{"formula": "Ta2TiZn4Ir2", "sg": "I4", "xc": "ML-r²SCAN", "bulk modulus [GPa]": 183}
{"formula": "Rh5Zn4Sn", "sg": "P4/mmm", "xc": "ML-r²SCAN", "bulk modulus [GPa]": 194}
{"formula": "LaInFeBiO6", "sg": "P212121", "xc": "ML-r2SCAN+U", "bulk modulus [GPa]": 143}
{"formula": "barium zirconium trisulfide (BaZrS3)", "sg": "No. 62", "xc": "ML-r²SCAN", "bulk modulus [GPa]": 70}
{"formula": "In3PTe3", "sg": "No. 9", "xc": "ML-r²SCAN", "bulk modulus [GPa]": 32.6}
{"formula": "Y4InN5", "sg": "No. 139", "xc": "ML-r²SCAN", "bulk modulus [GPa]": 166}
{"formula": "Na2SnS3", "sg": "No. 12", "xc": "ML-r²SCAN", "bulk modulus [GPa]": 44.0}
{"formula": "TiIrP", "sg": "No. 216", "xc": "ML-r²SCAN", "bulk modulus [GPa]": 207}
{"formula": "NiRh4ZnAl2", "sg": "P4/mmm", "xc": "ML-r²SCAN", "bulk modulus [GPa]": 215}
{"formula": "Ta2NbBi", "sg": "No. 131", "xc": "ML-r²SCAN", "bulk modulus [GPa]": 178}
{"formula": "MnMo2Os", "sg": "No. 71", "xc": "ML-r²SCAN", "bulk modulus [GPa]": 244}
{"formula": "Zr2TiPdN", "sg": "No. 123", "xc": "ML-r²SCAN", "bulk modulus [GPa]": 174}